Machine-learning estimates for materials that may not exist

ML-r2SCAN+rVV10 run on double-layer Bi₂Te₂S (remark: this method failed a lab check) finished: energy per unit area required to separate the layers = 0.289 J/m2
ML-r2SCAN+rVV10 run on double-layer NpPS₄ (remark: this method failed a lab check) finished: energy per unit area required to separate the layers = 0.254 J/m2
ML-r2SCAN+rVV10 run on double-layer SiH (remark: this method failed a lab check) finished: energy per unit area required to separate the layers = 0.155 J/m2
ML-r2SCAN+rVV10 run on double-layer AuClO₃ (remark: this method failed a lab check) finished: energy per unit area required to separate the layers = 0.302 J/m2